Surrogate-model predictions

{"compound": "monoclinic HfO2", "space_group": "P21/c", "system": "Hf monovacancy adjacent to substitutional Cd on the Hf site", "method": "estimated HSE06", "stabilization energy of the pair in Cd_Hf(-2) + v_Hf(-4) → Cd_Hf–v_Hf(-6) [eV]": -1.3}